Estimates for ideal, clean interfaces

cubic YMg(100) on a monoclinic indium tantalate (110) substrate; ML-estimated r2SCAN+rVV10 (remark: this method failed a lab check: work of separation); W_sep: 3.31 J/m²
hexagonal Ti2AlC(0001) on an antifluorite potassium sulfide (110) substrate; ML-estimated r2SCAN+rVV10 (remark: this method failed a lab check: work of separation); W_sep: 1.25 J/m²
rhombohedral chromium germanium telluride (0001) on a rhombohedral RbSmO2(0001) substrate; ML-estimated r2SCAN+rVV10; W_sep: 0.39 J/m²
Fm-3m Pt(100) on Fm-3m Cs2TeBr6(111); ML-estimated r2SCAN+rVV10 (remark: this method failed a lab check: work of separation); W_sep: 0.71 J/m²